Estimates for ideal, clean interfaces

1. C2/m NiPS3(001) on Fd-3m ZnFe2O4(111): ML-estimated r2SCAN+rVV10 work of separation W_sep 0.65 J/m^2